Surrogate-model predictions for known or invented materials (not simulated directly):

At the ML-r2SCAN+rVV10 level, C2H2K2N8O5 [Pnna] shows an electron effective mass m* of 10.9 m0.

At the ML-r²SCAN level, Gd2NCl3 [Pbcn] shows an electron effective mass m* of 10.6 m0.

At the ML-r²SCAN level, Mg3Mn3BeCd6S13 [Cm] shows an electron effective mass m* of 0.28 m0.

According to ML-HSE06 with spin-orbit coupling where it matters, over all directions, MgCdZnO3 [Pm] (carriers: both) has an electron effective mass m* of 0.272 m0.

According to ML-r²SCAN, La8FeAl7O24 [Pm-3m] has an electron effective mass m* of 11.9 m0.

According to ML-r2SCAN+rVV10, Ba2CeNpS6 [P2_1/c] has an electron effective mass m* of 19.7 m0.

At the ML-r²SCAN level, Lu3NbO7 [C2221] shows an electron effective mass m* of 1.79 m0.

According to ML-r²SCAN, CaFe8In4V2O24 [P-3m1] has an electron effective mass m* of 4.8 m0.